Estimated by a model fitted to DFT

Crystal & Functional & Remark & Work of separation [J/m²] \\
\hline
Im-3m Mo(100) on Fm-3m Au(100) & ML-estimated r2SCAN+rVV10 & - & 3.75 \\
LaSn3(100) on ScTaO4(11-1) & ML-estimated r2SCAN+rVV10 & this method failed a lab check: work of separation & 1.03 \\